At the ML-r2SCAN+rVV10 with HSE06 band edges level, lanthanum incorporated on the mercury sublattice (La_Hg) in rhombohedral HgCdTeSe (R3m) (at the chemical potential limit most favorable to the defect) (remark: further charges may be stable) shows an E_form (E_F at midgap) of 1.39 eV.